Estimates for ideal, clean interfaces

ML-estimated r2SCAN+rVV10 gives Fm-3m Ir2P(111) on Fm-3m NaH(100) (remark: this method failed a lab check: work of separation) a work of separation of 1.75 J/m².
ML-estimated r2SCAN+rVV10 predicts that rhombohedral MoB2 (10-14)/cubic BaZrO3 (100) (remark: this method failed a lab check: work of separation) has a work of separation of 1.58 J/m².
ML-estimated r2SCAN+rVV10 gives MAX-phase Zr2InN (0001)/cubic CoGa (110) a work of separation of 4.17 J/m².
ML-estimated r2SCAN+rVV10 predicts that I4/mmm TaNi2(001) on Pnma MoGe2(100) has a work of separation of 3.77 J/m².
ML-estimated r2SCAN+rVV10 predicts that hcp Os (0001)/cubic Ge (111) (remark: this method failed a lab check: work of separation) has a work of separation of 2.93 J/m².
ML-estimated r2SCAN+rVV10 predicts that tetragonal Ta2Se (001)/hcp Os (0001) has a work of separation of 1.46 J/m².
ML-estimated r2SCAN+rVV10 predicts that CsCl-type TbZn (100)/cubic Nb3Al2C (100) has a work of separation of 3.47 J/m².
ML-estimated r2SCAN+rVV10 gives Mo(110) on TiSi(210) (FeB structure) (remark: this method has passed no lab check, and failed one on pairs that react) a work of separation of 4.12 J/m².